| Compound | Space group | Theory | Remark | Result |
|---|---|---|---|---|
| Hf5Zr5B12Ir8 | Cc | ML-GGA-PBEsol | - | bulk modulus 252 GPa |
| melt-quenched amorphous Hf0.46Ti0.32Ge0.22Ox | - | ML-r²SCAN+rVV10 | a learned potential made the glass | density 6.57 g/cm³ |